According to ML-HSE06 hybrid DFT, RhSi12As6 [R-3] has an estimated bandgap of 0.00 eV. According to ML-HSE06 hybrid DFT, triclinic Ca5Ba3WSi3O17 [P1] has an estimated bandgap of 4.97 eV.